# Approximate values from a learned model

When a-As–Te–Se (31 at.% As, 25 at.% Te and 44 at.% Se) is calculated with ML-r2SCAN+rVV10 (remark: a learned potential made the glass), the formation energy is 0.03 eV/atom.